## Ba-Ca-La-Y compound Ba4Ca8La3Y (space group P-3m1, no. 164)
ML-DFT-r2SCAN results
bulk modulus B: 16 GPa

## BaMo2CO9 (space group Pmm2)
ML-DFT-r2SCAN results
bulk modulus B: 56 GPa

## ReCo3 (space group Pm-3m)
ML-DFT-r2SCAN results
bulk modulus B: 270 GPa

## Ce(H2PO2)3·H2O (space group P-1)
ML-r2SCAN+rVV10 results
bulk modulus B: 25 GPa

## Zn2Si2Ni3Ag2Pt3 (space group Pmmm, no. 47)
ML-DFT-r2SCAN results
bulk modulus B: 176 GPa

## SrSb2O6 (space group Pnma)
ML-r2SCAN+rVV10 results
bulk modulus B: 134 GPa

## radium strontium osmium oxide (Ra2SrOsO6) (space group Fm-3m, no. 225)
ML-DFT-r2SCAN results
bulk modulus B: 113 GPa

## Y-Rh-Zn compound Y3RhZn2 (space group Cmmm, no. 65)
ML-DFT-r2SCAN results
bulk modulus B: 78 GPa